Ca₇In₃Pd₂O₆ (Fmmm)
functional: ML-PBE0
formation energy: -2.0 eV/atom

Ca₃Ag₂Ni₄ (C2/m)
functional: ML-r²SCAN
formation energy: -0.1 eV/atom